Estimated by a model fitted to DFT

1. tetragonal GeO2, Al_Ge-F_i pair: ML-predicted HSE06 pair binding energy for a Fermi level at the conduction band's bottom -0.18 eV
2. crystalline InGaZnO4, with Ga and Zn ordered in rows, nearest-neighbor pair of the Ga vacancy and substitutional Hf on the Ga sublattice: estimated HSE06 binding energy (positive if they attract) (Hf_Ga(+1) + v_Ga(0) → Hf_Ga–v_Ga(+1)) 0.6 eV
3. h-BN [P63/mmc], Ge on B's site next to interstitial Li: ML-HSE06 binding energy (attraction positive) for Ge_B(+1) + Li_i(+1) → Ge_B–Li_i(+2) -0.77 eV
4. rutile SnO2 [P42/mnm], interstitial H next to interstitial Mn: ML-estimated HSE06 stabilization energy of the pair in H_i(+1) + Mn_i(+1) → H_i–Mn_i(+2) 0.02 eV
5. monoclinic ZrO2, Li_i defect paired with one Y atom in place of a host Zr atom at nearest-neighbour distance: ML-HSE06 complex binding energy, Y_Zr(0) + Li_i(+1) → Y_Zr–Li_i(+1) 0.16 eV
6. 4H-SiC, Mn occupying one Si site and substitutional Mg on the Si site on neighbouring sites: ML-HSE06 binding energy for all-neutral constituents 1.07 eV
7. quartz (SiO2) [P3221], Hf_Si substitution beside B substituting for Si: ML-HSE06 neutral binding energy 0.52 eV
8. alpha-Al2O3, nearest-neighbor pair of Cd in place of one Al atom and C replacing an O atom: estimated HSE06 pair binding energy for a Fermi level at the valence band's top 2.04 eV
9. SiGe, ordered as zinc blende (the real alloy is random), C atom occupying a Ge site paired with a H_i interstitial: ML-HSE06 Fermi-level-dependent binding energy at the valence band's top 0.83 eV
10. monoclinic HfO2 [P21/c], Mo substituting for Hf and the Hf_O substitutional defect side by side: surrogate HSE06 binding energy for Hf_O(-1) + Mo_Hf(-1) → Hf_O–Mo_Hf(-2) 2.34 eV
11. bixbyite Y2O3, nearest-neighbour configuration of an extra Cu atom between lattice sites and Zr occupying one Y site: ML-predicted HSE06 E_B (neutral) 1.17 eV
12. zinc-blende GaAs, C_As substitutional defect paired with the In-on-Ga substitution at nearest-neighbour distance: ML-HSE06 energy gain upon C_As(-1) + In_Ga(0) → C_As–In_Ga(-1) 0.07 eV